- ScGa3N4 (Cm), N vacancy: ML-r²SCAN with HSE06 band edges (remark: further charges may be stable) ε(0/1+) − E_v 2.9 eV